Ba2Sr3As4 (space group P2_1/c, monoclinic) by ML-r2SCAN+rVV10 => mh 1.22 m_e
Cu2ReBr6 (space group R-3, rhombohedral) by ML-r2SCAN+rVV10 => mh 3.5 m_e
Sr2TeBr2 (space group P-3m1) by ML-r2SCAN+rVV10 => mh 1.29 m_e
Au3O3(ClO4) (space group R3m, rhombohedral) by ML-r2SCAN+U => mh 3.9 m_e
FrRaHgSb (space group F-43m, cubic) by ML-r²SCAN => mh 0.62 m_e
Sr2InTaO6 (space group C2/m, monoclinic) by ML-r²SCAN => mh 2.35 m_e
TlOsH2Cl8 (space group R-3m, rhombohedral) by ML-r2SCAN+rVV10 => mh 3.05 m_e
Rb2KMn2Cl7 (space group I4/mmm, tetragonal) by ML-r2SCAN+U+rVV10 => mh 8.0 m_e
LiBrF5 (space group P3m1, trigonal) by ML-r2SCAN+rVV10 => mh 7.1 m_e
Rb2Zn2O3 (space group I4_1/amd, tetragonal) by ML-r²SCAN => mh 3.16 m_e
KCdC3Se3N3 (space group Pnma, orthorhombic) by ML-r²SCAN => mh 3.4 m_e
RbSb(PO4)2 (space group R32, rhombohedral) by ML-r²SCAN => mh 4.7 m_e
Cs2ZnSiO4 (space group Cmc2_1, orthorhombic) by ML-r²SCAN => mh 6.7 m_e
Mg2ZnSeS2 (space group Cmc21) by ML-r2SCAN+rVV10 => mh 1.46 m_e
Na2InIrS4 (space group P2/m), carriers: holes by ML-HSE06 with spin-orbit coupling where it matters, averaged at 300 K, over all directions => direction-averaged hole mass from HSE06 1.02 m_e
Ba2(AsO4)F (space group Pbcm, orthorhombic) by ML-r2SCAN+rVV10 => mh 5.6 m_e